V8Ga2C3N3(01-12) (P-3m1, No. 164); ML-DFT (r2SCAN); surface energy: 1.84 J/m2
Re(10-10)/single-layer SnS2 junction; ML-r²SCAN+rVV10; unrelaxed work of separation: 7.59 J/m²
PrEr2Ba (P-62c); ML-DFT (r2SCAN) (remark: 4f levels left out); estimated band gap: 0.00 eV
La2V4CdO14(121) (Pnma, No. 62), from the bulk band edges; ML-hybrid DFT (HSE06); ionization potential: 8.59 eV
Fm-3m BaTe(100) covered by P2_1/c La2Si2O7(011); ML-r²SCAN+rVV10 (remark: this method failed a lab check); work of separation: 0.67 J/m²
TiV8Mo3 (P3m1), neutral V vacancy, V-rich; ML-r²SCAN+rVV10; formation energy: 2.90 eV
CoNi2Bi4 (C2/m, No. 12); ML-DFT (PBEsol); shear modulus: 38.9 GPa
interface between PdTe2 and GaN(10-10); ML-r²SCAN with HSE06 band edges (remark: this method failed a lab check); electron barrier: 1.23 eV
Cs2Hf4Sb4ON (P4/mmm, No. 123); ML-DFT (r2SCAN) (remark: without LO-TO splitting); highest zone-center phonon: 540 cm-1
Fddd Ag2SeO4(011) covered by Pnma Sr2Si(001); ML-r²SCAN+rVV10 (remark: this method failed a lab check); work of separation: 2.68 J/m²
Zr4TeS11 (P21); ML-HSE06 with spin-orbit coupling where it matters, averaged at 300 K, over all directions; mean hole mass in HSE06: 0.94 mₑ
Y2Te2S (C2/m); ML-DFT (r2SCAN); static dielectric constant: 16.1